About these data: all values are estimated by a machine-learned model of the named method and are neither calculated nor measured. Some random noise has been added.

When a single Ca atom replacing Si and an extra H atom between lattice sites on neighbouring sites in Si (Fd-3m) is treated with ML-HSE06, the neutral-pair binding energy (positive when the pair is more stable than its separate neutral parts) is 2.4 eV.
What does ML-HSE06 give for the cluster binding energy (isolated neutral vacancy and dopants minus the neutral cluster) of the P2V cluster in germanium? 2.79 eV.
Note that the ML-HSE06 association energy (energy released on pairing, with all species neutral) for the Zr interstitial paired with an interstitial Cl atom at nearest-neighbour distance in silicon is 0.7 eV.
Density functional theory with ML-HSE06 puts the neutral-pair binding energy for a single Cl atom replacing Ge adjacent to Zr on a host lattice site in germanium at 2.68 eV.
At the ML-HSE06 level, the binding energy (drop in energy from two distant neutral defects to one neutral pair) for a single vanadium atom replacing Si immediately neighbouring Sn on the Si sublattice in SiGe, ordered as zinc blende (the real alloy is random) is 0.76 eV.
As for a vacancy whose nearest neighbours include two Te in Si with the Li interstitial attached, the incremental binding energy (separate cluster and interstitial minus the combined complex, all neutral) with ML-HSE06 comes out at 1.6 eV.
Within the ML-HSE06 approximation, the complex binding energy (sum of the two neutral formation energies minus that of the neutral pair) for the 1NN complex of Zn at a site normally held by Ge with interstitial Pt in SiGe, ordered as zinc blende (the real alloy is random) takes the value 1.52 eV.
Density functional theory with ML-HSE06 puts the interstitial binding energy (relative to the existing neutral cluster and a distant neutral interstitial, positive if bound) for the complex formed when an extra Mn atom between lattice sites joins a monovacancy with four As substituted in its first shell in Si (Fd-3m) at about 1.9 eV.
In the ML-HSE06 description of the Se3V complex in germanium after capturing a single Zr interstitial, the trap binding energy (last interstitial only, all species neutral, positive if trapped) is 2.2 eV.
The ML-HSE06 functional places the incremental interstitial binding energy for the defect in germanium made by adding one Cu atom in an interstitial position to the vacancy-centred Se4V cluster (remark: all defects neutral) at 1.56 eV.
The ML-HSE06 value of the interstitial trapping energy (energy before capture minus energy after, neutral charge states throughout) for an extra Cl atom between lattice sites held at the vacancy-dopant cluster PV in germanium is about 2.74 eV.
Entry for interstitial Ta and the Zn interstitial side by side in silicon: ML-HSE06 association energy (energy released on pairing, with all species neutral) = about 0.8 eV.
